Surrogate-model predictions

C40-structured VSi₂(0001)/Li(110) interface; estimated r²SCAN+rVV10 (remark: this method has passed no lab check, and failed one on pairs that react); ideal work of separation (W_sep) 1.8 J/m²
YZn(111)/Cr₂O₃(0001) stack; estimated r²SCAN+rVV10 (remark: this method failed a lab check: work of separation); separation work 4.2 J/m²
Fm-3m Ag(111) on Fm-3m PbS(111); estimated r²SCAN+rVV10 (remark: this method failed a lab check: work of separation); separation work 0.6 J/m²
SrMg(100)/Cs(110) stack; estimated r²SCAN+rVV10; separation work 0.5 J/m²
NiSb(0001)/TiIr₃(110) stack; estimated r²SCAN+rVV10; separation work 4.2 J/m²
Ag₃PS₄(010)/SrAgP(0001) stack; estimated r²SCAN+rVV10; separation work 0.9 J/m²
bcc W(100)/Pt₂Si₃(101̄0) stack; estimated r²SCAN+rVV10; separation work 4.5 J/m²
TiNb₃O₆(101̄1)/cubic PbTiO₃(110) stack; estimated r²SCAN+rVV10; separation work 1.8 J/m²